# Surrogate-model predictions for possibly hypothetical materials

melt-quenched amorphous Ta0.89Ba0.11O2.335; ML-r2SCAN+rVV10 (remark: a learned potential made the glass); density (d): 7.37 g/cm³
a-Y0.35Fe0.26Co0.22Mo0.17; ML-r2SCAN (remark: a learned potential made the glass); density (d): 6.51 g/cm³
amorphous Al52Zn32P16 oxide; ML-r2SCAN+rVV10 (remark: a learned potential made the glass); density (d): 3.58 g/cm³
melt-quenched amorphous HfZrSiYOxNy (Hf:Zr:Si:Y = 33:29:25:13, O:N = 74:26); ML-r2SCAN+rVV10 (remark: a learned potential made the glass); density (d): 6.27 g/cm³
melt-quenched amorphous Nb0.56Si0.44O2.28; ML-r2SCAN+rVV10 (remark: a learned potential made the glass); density (d): 3.29 g/cm³
amorphous Bi67La26Ta7 oxide; ML-r2SCAN+rVV10 (remark: a learned potential made the glass); density (d): 7.71 g/cm³
melt-quenched amorphous Ga0.77Si0.23O1.615; ML-r2SCAN+rVV10 (remark: a learned potential made the glass); density (d): 4.39 g/cm³
a-Mo0.66Zr0.34; ML-r2SCAN (remark: a learned potential made the glass); density (d): 8.54 g/cm³
melt-quenched amorphous Sn0.06Ge0.37As0.23S0.34; ML-r2SCAN+rVV10 (remark: a learned potential made the glass); density (d): 4.26 g/cm³
melt-quenched amorphous Ca0.43Si0.34Al0.23O1.455; ML-r2SCAN+rVV10 (remark: a learned potential made the glass); density (d): 2.82 g/cm³
amorphous Mo45In46Al9; ML-r2SCAN (remark: a learned potential made the glass); density (d): 8.28 g/cm³
melt-quenched amorphous ZrHfOxNy (Zr:Hf = 71:29, O:N = 95:5); ML-r2SCAN+rVV10 (remark: a learned potential made the glass); density (d): 6.70 g/cm³
melt-quenched amorphous SiSrMgOxNy (Si:Sr:Mg = 63:32:5, O:N = 64:36); ML-r2SCAN+rVV10 (remark: a learned potential made the glass); density (d): 3.40 g/cm³
melt-quenched amorphous Ge0.04Si0.12As0.2Se0.64; ML-r2SCAN+rVV10 (remark: a learned potential made the glass); density (d): 3.92 g/cm³
amorphous Si4Se58Nb38; ML-r2SCAN+rVV10 (remark: a learned potential made the glass); density (d): 5.32 g/cm³
melt-quenched amorphous Ga0.17Ge0.19Te0.14Se0.5; ML-r2SCAN+rVV10 (remark: a learned potential made the glass); density (d): 4.72 g/cm³
amorphous S59Ba24B17 oxynitride with 38% N; ML-r2SCAN+rVV10 (remark: a learned potential made the glass); density (d): 3.72 g/cm³
amorphous Co95In5 oxide; ML-r2SCAN+rVV10 (remark: a learned potential made the glass); density (d): 5.78 g/cm³
melt-quenched amorphous Al0.37Ti0.34Bi0.29O1.67; ML-r2SCAN+rVV10 (remark: a learned potential made the glass); density (d): 5.48 g/cm³
melt-quenched amorphous Zn0.09Te0.91; ML-r2SCAN+rVV10 (remark: a learned potential made the glass); density (d): 5.70 g/cm³
melt-quenched amorphous Sn0.09Te0.35Se0.56; ML-r2SCAN+rVV10 (remark: a learned potential made the glass); density (d): 5.01 g/cm³
melt-quenched amorphous Ge0.38Sb0.2Te0.42; ML-r2SCAN+rVV10 (remark: a learned potential made the glass); density (d): 5.66 g/cm³
melt-quenched amorphous Zr0.8Y0.2O1.9; ML-r2SCAN+rVV10 (remark: a learned potential made the glass); density (d): 5.46 g/cm³
melt-quenched amorphous Hf0.47Te0.22S0.31; ML-r2SCAN+rVV10 (remark: a learned potential made the glass); density (d): 9.50 g/cm³
melt-quenched amorphous ZrLaSiBaOxNy (Zr:La:Si:Ba = 47:26:16:11, O:N = 80:20); ML-r2SCAN+rVV10 (remark: a learned potential made the glass); density (d): 5.32 g/cm³
melt-quenched amorphous Zn0.45W0.33Ga0.22O1.77; ML-r2SCAN+rVV10 (remark: a learned potential made the glass); density (d): 5.75 g/cm³
melt-quenched amorphous La0.8Zr0.2O1.6; ML-r2SCAN+rVV10 (remark: a learned potential made the glass); density (d): 6.09 g/cm³
melt-quenched amorphous Ge0.37Te0.43Se0.2; ML-r2SCAN+rVV10 (remark: a learned potential made the glass); density (d): 5.09 g/cm³
melt-quenched amorphous In0.45Zn0.39Al0.16O1.305; ML-r2SCAN+rVV10 (remark: a learned potential made the glass); density (d): 5.88 g/cm³
melt-quenched amorphous As0.12Sb0.46Se0.42; ML-r2SCAN+rVV10 (remark: a learned potential made the glass); density (d): 5.43 g/cm³
amorphous Sr58Ga34La8 oxide; ML-r2SCAN+rVV10 (remark: a learned potential made the glass); density (d): 4.83 g/cm³
melt-quenched amorphous Sb0.19Te0.32Se0.29S0.2; ML-r2SCAN+rVV10 (remark: a learned potential made the glass); density (d): 4.94 g/cm³